None of the values below was calculated or measured; each is a machine-learned estimate of what the named method would yield. Some random noise has been added.

The surrogate DFT-HSE06 value of the defect-defect binding energy for O on the Se sublattice adjacent to an extra Sc atom on the monolayer in 1L MoSe2 (remark: all defects neutral) is 2.1 eV.
Next is a defect pair in 1L MoS2 with the In-on-Mo substitution next to P occupying one S site, where surrogate DFT-HSE06 puts the neutral-pair binding energy at 0.94 eV.
At the surrogate DFT-HSE06 level, the binding energy (positive if they attract) (between neutral defects) for a scandium–arsenic defect pair (Scᵢ–As_Ce) in fluorite CeO₂ is 2.6 eV.
The entry for Sn at the Ga position neighboring Au at the Ga position in wurtzite gallium nitride records the surrogate DFT-HSE06 binding energy (positive if they attract) (between neutral defects) as about 2.6 eV.
The surrogate DFT-HSE06 pair binding energy for neutral pair from neutral constituents (energy cost of separating the pair) for substitutional zirconium on the tungsten site paired with substitutional phosphorus on the selenium site (Zr<sub>W</sub>–P<sub>Se</sub>) in 2H-WSe<sub>2</sub> (P6<sub>3</sub>/mmc) is 0.1 eV.
For a system consisting of P occupying one Se site next to one Te atom in place of a host Se atom in 1L WSe2, the surrogate DFT-HSE06 pair stabilization energy (energy saved by combining two neutral defects into a neutral complex) is 1.1 eV.
Method: surrogate DFT-HSE06; property: binding energy Eb (neutral defects, positive = bound); structure: a vacancy of Sb next to interstitial Mn in zinc-blende GaSb (F-43m); value: about 2.5 eV.
The entry for a defect pair of Pd at an interstitial site and substitutional Br on the N site (Pdᵢ–Br_N) in β-Si₃N₄ (No. 176) records the surrogate DFT-HSE06 binding energy (positive if they attract) (between neutral defects) as 0.2 eV.
[surrogate DFT-HSE06] The association energy (neutral defects, > 0 is attractive) for Cu on Sr's site next to interstitial Fe in tetragonal SrTiO3 (I4/mcm) is 3.77 eV.
Note on the C_N–Co_B center in h-boron nitride: complex binding energy (neutral defects, positive if bound) with surrogate DFT-HSE06 is 1.76 eV.
Checked the surrogate DFT-HSE06 pair binding energy for neutral pair from neutral constituents (positive = bound) for Ag on In's site next to Hf on In's site in InGaZnO4 (P2/m, an ordered alloy) and got about 2.3 eV.
